Provenance: each value below was estimated by a machine-learned model emulating the named method, and none was calculated or measured. Some random noise has been added.

The ML-estimated r2SCAN prediction for the relaxed work of separation (impurity left on the energetically preferred surface) of the interface between Au(111) and PdCoO2(01-12) (delafossite structure) containing 11.6 O atoms per square nanometre (remark: not checked against measurements) is 0.2 J/m².
The ML-estimated r2SCAN+rVV10 value of the impurity-modified work of separation for the Nb(110)/HfO2(101) (tetragonal zirconia structure) interface with 8.9 atoms of O per square nanometre (remark: this method failed a lab check: a work of adhesion's change between two substrates) is 1.4 J/m².
The predicted relaxed separation energy per unit area for the Rh(111)/Sr-ended orthorhombic perovskite-type SrHfO3(101) stack with H at a dose of 6.0e14 cm^-2 between the layers (remark: not checked against measurements), using ML-estimated r2SCAN, is 0.98 J/m².
This section concerns Ni(111) on Ta-ended ε-TaN-type TaN(0001) with a sheet density of 4.3e14 H atoms per cm² trapped beneath the film (remark: not checked against measurements), whose relaxed work of separation (impurity left on the energetically preferred surface) in ML-estimated r2SCAN is 4.3 J/m2.
For the Au(111)/rutile-type IrO2(110) interface after the addition of 1.3e15 atoms/cm² of F (remark: this method has passed no lab check, and failed one on pairs that react), ML-estimated r2SCAN+rVV10 gives the interfacial work of separation as about 2.3 J/m².
Using ML-estimated r2SCAN+rVV10, we find that the interfacial work of separation for Os(0001) on Pd2Si(11-21) (Fe2P structure) with Cr at 7.5 atoms per nm² where the two meet (remark: this method has passed no lab check, and failed one on pairs that react) is 4.02 J/m².
For the work of separation (relaxed separated slabs minus the joined interface, per unit area, with the impurity on its preferred side) of Ru(0001) on B-ended aluminium diboride-type ScB2(11-21) with 6.4e14 atoms/cm² of Si trapped beneath the film (remark: this method has passed no lab check, and failed one on pairs that react), ML-estimated r2SCAN+rVV10 yields 3.6 J/m².
Using ML-estimated r2SCAN+rVV10, we find that the work of separation for Ni(111) bonded to scheelite-type SrMoO4(001) with C at an areal density of 6.0 nm^-2 in between (remark: this method failed a lab check: a work of adhesion's change between two substrates) is 1.0 J/m².
The predicted interfacial work of separation for an interface holding 10.0 Al atoms per square nanometre between Cd(0001) and zinc blende-type SiC(110) (remark: this method failed its lab check), using ML-estimated r2SCAN+rVV10, is 1.4 J/m2.
The value we adopt for the ML-estimated r2SCAN+rVV10 work of separation after relaxation of the In(101)-on-TaN-ended Ta2N(11-21) (ε-Fe2N structure) interface carrying an amount of B equivalent to 0.91 ML (remark: this method has passed no lab check, and failed one on pairs that react) is 2.1 J/m2.
For the Al(001)/β-gallia-type Ga2O3(010) stack with H at 2.9 atoms per nm² between the layers (remark: not checked against measurements), the ML-estimated r2SCAN relaxed separation work (lower of the values for leaving the impurity on the film or on the substrate) is 1.64 J/m².
With exchange and correlation described by ML-estimated r2SCAN+rVV10, the work of separation (relaxed, with the impurity staying on whichever surface gives the lower energy) for In2O3(0001) (corundum structure) coated with Ir(111), with a sheet density of 5.1e14 O atoms per cm² at the boundary (remark: this method failed a lab check: a work of adhesion's change between two substrates) is about 0.7 J/m2.
With the ML-estimated r2SCAN+rVV10 functional, the film-substrate work of separation (including relaxation, with the impurity remaining on the surface where it is more stable) for the Re(0001)/MoO2(010) (tugarinovite structure) stack with 8.7e14 atoms/cm² of F between the layers (remark: this method has passed no lab check, and failed one on pairs that react) works out to 2.3 J/m2.
If you need the relaxed work of adhesion for Rh(111)/wurtzite-type ZnO(10-10) with 5.0 atoms of C per square nanometre between film and substrate (remark: not checked against measurements), ML-estimated r2SCAN gives 1.5 J/m2.
Estimated relaxed work of separation (impurity left on the energetically preferred surface) for a layer of Au(111) on a substrate of Co2Si-type Ni2Si(210) with 13.7 atoms/nm² of B sandwiched between them (remark: not checked against measurements) (ML-estimated r2SCAN): about 1.51 J/m2.
For ZrO2(100) (polar orthorhombic hafnia structure) coated with Rh(001), with a sheet density of 1.3e15 O atoms per cm² at the boundary (remark: not checked against measurements), the work of adhesion (energy per area to part the interface into relaxed surfaces, leaving the impurity where the energy is lower) expected from ML-estimated r2SCAN is about 0.29 J/m2.
The ML-estimated r2SCAN+rVV10 interfacial work of separation for an interface holding H impurities at 6.9e14 cm⁻² between Ru(0001) and baddeleyite-type HfO2(-111) (remark: this method failed a lab check: a work of adhesion's change between two substrates) is about 1.1 J/m2.
The interfacial work of separation (both surfaces relaxed, impurity retained by the one that binds it more strongly) that ML-estimated r2SCAN+rVV10 assigns to CuPd(110) on RuO2(100) (rutile structure) with S at 7.2 atoms per nm² where the two meet (remark: this method has passed no lab check, and failed one on pairs that react) is about 1.17 J/m².
